Output of a DFT surrogate (not first-principles results)

Compound; Space group; System; Method; Remark; Result
Cu7TaV8O32; C2/m; -; ML-r2SCAN+U+rVV10; -; magnetisation 0.043 T
Sr2Pd4Ga3Ag; P-4m2; -; ML-r2SCAN meta-GGA; -; daylight through a 10 nm film 40.3 %
Zn8SbAs3N12; C2; -; ML-r2SCAN meta-GGA; -; vibrational free energy (100 K) 69.6 meV/atom
Ti3SiC2; P63/mmc; -; ML-r2SCAN meta-GGA; -; Debye temperature 824 K
RbSbSe; Cm; -; ML-r2SCAN+rVV10 and r2SCAN; -; largest clamped film e31f 0.227 C/m²
YCu3I6; Pmn21; at 300 K; ML-r2SCAN+rVV10; -; heat capacity weighted anharmonic linewidth percent of frequency 5.91
Zr3Au4La2; P-62m; -; ML-r2SCAN meta-GGA; -; states at Fermi level with spin-orbit coupling 0.82 per eV per atom
Ni3Te2SeO12; Imma; -; ML-r2SCAN+U; -; vibrational free energy (1000 K) -195 meV/atom
Ge7H6Pd4C7N2; P-1; -; ML-r2SCAN+rVV10 shifted to the HSE06 gap; -; refractive index at long wavelengths 2.75
Li3Sc4AlGa2Se6O30; P-3m1; -; ML-r2SCAN meta-GGA; -; density 4.01 g/cm³
Se18H18Pu2N2O22; P-1; -; ML-r2SCAN+rVV10; -; elastic constant (C44) 12.2 GPa
Ti3InAl2; P4/mmm; -; ML-r2SCAN meta-GGA; -; lowest plasmon 15.4 eV
RaHfSi3O9; P-6c2; -; ML-r2SCAN meta-GGA; -; largest longitudinal g 17 mV m/N
Y4Ni7Ge6; Im-3m; -; ML-r2SCAN meta-GGA; -; states at the Fermi level 0.684 per eV per atom
Sr2NiIr3Sb4; P-4m2; -; ML-r2SCAN meta-GGA; -; interband ε2 (0.5 eV) 60
Ce4CrWC4; R-3m; -; ML-r2SCAN meta-GGA; -; states at Fermi level with spin-orbit coupling 0.94 per eV per atom
Ni3GeO5; C2/m; -; ML-r2SCAN+U; -; lead of parallel spins over the best other order -65 meV per magnetic atom
Zr3Ag15Ge2Rh15O40; C2; -; ML-r2SCAN shifted to the HSE06 gap; -; onset of direct absorption at 1 per μm 2.51 eV
Ni3Te2Se; No. 9; Ni-site Tm, in the growth that favours it most; ML-r2SCAN+rVV10 with HSE06 band edges; further charges may be stable; formation energy with Fermi level at valence band top (charge 0) 2.35 eV
Mg2Ag8Sn; C2/m; -; ML-r2SCAN meta-GGA; -; interband ε2 (1.5 eV) 15.3
YZn4In; F-43m; -; ML-r2SCAN meta-GGA; -; Debye temperature 204 K
V10CuRh2W5; C2; -; ML-r2SCAN meta-GGA; -; hydrostatic bulk modulus 242 GPa
Y3Si; P42/n; -; ML-r2SCAN meta-GGA; -; Poisson ratio 0.242
GdNb3O9; P21/m; -; ML-r2SCAN shifted to the HSE06 gap; -; onset of direct absorption at 1 per μm 4.50 eV
Cs2CaSnBr6; Fm-3m; -; ML-HSE06 hybrid DFT; -; estimated least direct gap with spin-orbit coupling 3.82 eV
SbOBr; P4/nmm; -; ML-r2SCAN+rVV10; -; hole density of states mass 2.41 m_e
olivine-type Mg2SiSe4; -; Al_Mg center, in the growth that favours it most; ML-r2SCAN with HSE06 band edges; further charges may be stable; formation energy with Fermi level at valence band top (charge +1) -0.99 eV
LiV2O3; P-1; -; ML-r2SCAN+U; -; lead of parallel spins over the best other order -131 meV per magnetic atom
HfSeTe; P21/m; -; ML-r2SCAN+rVV10; -; vibrational free energy (100 K) 15.7 meV/atom
Y12Ni5Ga; Immm; -; ML-r2SCAN meta-GGA; -; colour CIELAB (L*) 78.1
BaZrV2O8; C2/m; neutral O vacancy; ML-r2SCAN meta-GGA; -; change of the net moment by a vacancy 0.550 μB
Ba2Ti4O9F2; C2/m; -; ML-HSE06 hybrid DFT; -; refractive index 2.09